Note: every value here is a machine-learned estimate of the named method's result; none was calculated or measured. Some random noise has been added.

With ML-estimated r2SCAN, the relaxed separation work (lower of the values for leaving the impurity on the film or on the substrate) for a film of Al(001) on C49-type TiSi2(001) with 1.08 ML of C at the interface (remark: not checked against measurements) is about 1.0 J/m².
The ML-estimated r2SCAN+rVV10 result for the work of separation (relaxed separated slabs minus the joined interface, per unit area, with the impurity on its preferred side) of the interface between Sn(100) and anti-anatase-type Mo2N(101) containing Al at a dose of 7.9e14 cm^-2 (remark: this method has passed no lab check, and failed one on pairs that react) is about 1.67 J/m2.
At the ML-estimated r2SCAN+rVV10 level, the separation energy per unit area (after relaxation, impurity kept on the side that minimizes the energy) for In(101)/fluorite-type CeO2(111) with 6.7 atoms of F per square nanometre between film and substrate (remark: this method failed a lab check: a work of adhesion's change between two substrates) is 1.2 J/m².
Estimated interfacial work of separation for the Sb(0001)/Zr-ended aluminium diboride-type ZrB2(0001) interface with 9.6e14 B atoms per square centimetre (remark: this method has passed no lab check, and failed one on pairs that react) (ML-estimated r2SCAN+rVV10): about 1.9 J/m².
ML-estimated r2SCAN predicts the interfacial work of separation for an overlayer of Pt(001) on Pd2Si(11-21) (Fe2P structure) with N impurities at 9.4e14 cm⁻² at the buried interface (remark: not checked against measurements) to be about 0.9 J/m2.
Here the relaxed separation work (lower of the values for leaving the impurity on the film or on the substrate) for Ag(111) on rock salt-type TaN(001) with 13.2 atoms/nm² of H where the two meet (remark: not checked against measurements) is given by ML-estimated r2SCAN as 1.0 J/m2.
For reference, the ML-estimated r2SCAN film-substrate work of separation (including relaxation, with the impurity remaining on the surface where it is more stable) for a film of Co(0001) on Ta-ended TaN(10-11) (tungsten carbide structure) with 6.4e14 C atoms per square centimetre at the interface (remark: not checked against measurements) is 4.7 J/m².
The predicted relaxed work of separation (cost per unit area of detaching the film, with the impurity on the more favourable face) for an overlayer of Al(111) on ZrSi(210) (FeB structure) with a sheet density of 4.6e14 S atoms per cm² at the buried interface (remark: not checked against measurements), using ML-estimated r2SCAN, is 1.0 J/m².
Next is the Ga(010)/molybdenum disilicide-type WSi2(101) interface after the addition of 1.1e15 atoms/cm² of Cl (remark: this method has passed no lab check, and failed one on pairs that react), where ML-estimated r2SCAN+rVV10 puts the interfacial work of separation (both surfaces relaxed, impurity retained by the one that binds it more strongly) at 0.8 J/m².
Checked the ML-estimated r2SCAN relaxed separation work for an overlayer of Cr(110) on α-cristobalite-type SiO2(101) with Si at an areal density of 4.1 nm^-2 at the buried interface (remark: not checked against measurements) and got about 0.3 J/m2.
The relaxed film-substrate work of separation obtained with ML-estimated r2SCAN+rVV10 for the interface between Rh(001) and quartz-type SiO2(0001) containing 1.2e15 atoms/cm² of O (remark: this method failed a lab check: a work of adhesion's change between two substrates) is 0.3 J/m2.
For a layer of AgMg(110) on a substrate of baddeleyite-type ZrO2(111) with an amount of B equivalent to 1.05 ML sandwiched between them (remark: this method failed a lab check: a work of adhesion's change between two substrates), ML-estimated r2SCAN+rVV10 gives the relaxed separation work as 0.9 J/m2.
